{"compound": "calcium sulfate", "space_group": "Immm, no. 71", "method": "ML-r²SCAN", "mean lattice thermal conductivity with one isotope of each element at 300 K by the Boltzmann equation in r2SCAN [W/(m K)]": 4}
{"compound": "C₈H₂₄O₄P₂S", "space_group": "P4₂/nmc, no. 137", "method": "ML-r²SCAN", "mean lattice thermal conductivity with one isotope of each element at 300 K by the Boltzmann equation in r2SCAN [W/(m K)]": 1.7}
{"compound": "yttrium phosphate", "space_group": "I4₁/amd, no. 141", "system": "at T = 300 K", "method": "ML-r²SCAN", "isotopically pure lattice thermal conductivity [W/(m K)]": 18}
{"compound": "FeIr₂Li₆O₁₂Os", "space_group": "P1, no. 1", "system": "at T = 300 K", "method": "ML-r²SCAN", "isotopically pure lattice thermal conductivity [W/(m K)]": 4}